Estimates, from a fitted model

Columns: ML-estimated highest phonon frequency [cm⁻¹]; ML-estimated formation enthalpy [eV/atom]
CuGeTe3 (C2/m): 246, -0.14
Sc3Fe4AgO11: 702, -2.47
Ba8V2O13: 783, -3.01
Ba2MgSi3: 389, -0.48
CsTaSi3O9: 1166, -3.05
BaAg(AsS3)2: 428, -0.62
Al4As3 (Cm): 406, -0.42
SnBi2S4: 280, -0.40